Approximate values: calculated results with some random noise added.

Density functional theory with approximate HSE06 hybrid DFT puts the binding energy (positive if they attract) (between neutral defects) for As on N's site next to interstitial Be in wurtzite GaN (P63mc) (remark: the host may rearrange around As_N–Be_i(0)) at about 0.28 eV.
Entry for a P–B defect pair (P_C–B_Si) in 4H-silicon carbide (remark: B_Si–P_C(0) can rearrange into a lower defect): approximate HSE06 hybrid DFT binding energy (positive if they attract) (between neutral defects) = about 4.54 eV.
The entry for an O–C defect pair (O_N–C_N) in wurtzite aluminum nitride (P63mc) records the approximate HSE06 hybrid DFT binding energy (positive if they attract) (between neutral defects) as 4.11 eV.
The short answer is that the approximate HSE06 hybrid DFT binding energy (positive if they attract) (between neutral defects) for an Y–C defect pair (Y_Zr–C_O) in HZO (HfZrO4) (Pc, an ordered alloy) is 2.88 eV.
The approximate HSE06 hybrid DFT prediction for the binding energy (positive if they attract) (between neutral defects) of a P–Be defect pair (P_In–Be_In) in cubic indium phosphide (F-43m) is about 1.31 eV.
The approximate HSE06 hybrid DFT binding energy (positive if they attract) (between neutral defects) for a Zr–Zr defect pair (Zr_Ga–Zr_Ga) in β-gallium oxide is -0.2 eV.
The approximate HSE06 hybrid DFT prediction for the binding energy (positive if they attract) (between neutral defects) of a Ta–C defect pair (Ta_Hf–C_O) in ferroelectric orthorhombic hafnium oxide is 2.0 eV.
When Ga on Si's site next to P on Ge's site in zinc-blende SiGe (F-43m, an ordered alloy) is treated with approximate HSE06 hybrid DFT, the binding energy (positive if they attract) (between neutral defects) is 1.19 eV.
For a Zn–Mg defect pair (Zn_Ga–Mg_Ga) in zinc-blende gallium arsenide (remark: Mg_Ga–Zn_Ga(-1) may not be converged), approximate HSE06 hybrid DFT gives the binding energy (positive if they attract) (between neutral defects) as -0.22 eV.
